Estimated by a model fitted to DFT

- Os(0001) on In2O3(01−12) (corundum structure): ML-predicted r2SCAN+rVV10 (remark: this method failed a lab check: a work of adhesion's change between two substrates) work of separation 2.05 J/m²
- cubic ScPt3(100)/fcc Al(110) interface: ML-predicted r2SCAN+rVV10 work of separation 4.34 J/m²
- cubic GaN(110)/rock-salt LuN(100) interface: ML-predicted r2SCAN+rVV10 work of separation 1.18 J/m²
- cubic Nb3Sn(110)/CsCl-type NdZn(110) interface: ML-predicted r2SCAN+rVV10 work of separation 3.12 J/m²
- P6/mmm CoSn(10-10) on P-421m BaS3(100): ML-predicted r2SCAN+rVV10 (remark: this method failed a lab check: work of separation) work of separation 1.57 J/m²
- I4/mcm Mo2B(211) on C2/m GaTe(20-1): ML-predicted r2SCAN+rVV10 (remark: this method failed a lab check: work of separation) work of separation 1.17 J/m²
- FeB-type ZrGe(001)/cubic CdSe(110) interface: ML-predicted r2SCAN+rVV10 (remark: this method failed a lab check: work of separation) work of separation 0.97 J/m²
- Fm-3m PrN(100) on Pnma SrHfO3(010): ML-predicted r2SCAN+rVV10 work of separation 1.42 J/m²